# Neural-network predictions for possibly hypothetical materials (not calculations)

| Compound | Space group | Functional | Reflectance dip wavelength [nm] |
|---|---|---|---|
| Zr₂Ga₂Mg | P4/mbm, no. 127 | ML-r2SCAN | 467 |
| InNi2Si2 | R3m | ML-r2SCAN | 567 |
| Nb₅Si₃C | P6₃/mcm, no. 193 | ML-r2SCAN | 467 |
| La₂Hf₂Al | Immm, no. 71 | ML-r2SCAN | 581 |
| Li₁₁Ca₃FeNi₄O₄ | Pmmn, no. 59 | ML-r²SCAN+U | 532 |
| Sc₂V₂N₃ | C2/m, no. 12 | ML-r2SCAN | 576 |
| Ta₄Pt₅Ga₄ | P-43m, no. 215 | ML-r2SCAN | 538 |
| AlZn₂InNiAu | Pnma, no. 62 | ML-r2SCAN | 530 |
| Ba₂Au₃CuBi₄ | P-4m2, no. 115 | ML-r2SCAN | 591 |
| La₂HfN₃ | Immm, no. 71 | ML-r²SCAN+rVV10 | 603 |
| TiAs₈ | I4/mmm, no. 139 | ML-r2SCAN | 510 |
| Y2Al4Cu11Rh3 | R3 | ML-r2SCAN | 495 |
| Ca₂Pt₈Si | Amm2, no. 38 | ML-r2SCAN | 536 |
| Ca₂RhZn | Amm2, no. 38 | ML-r2SCAN | 459 |
| Sc₆RhIr₂Pt | R3, no. 146 | ML-r2SCAN | 446 |
| Mg₄Ir₁₅Hf | P4/mmm, no. 123 | ML-r2SCAN | 501 |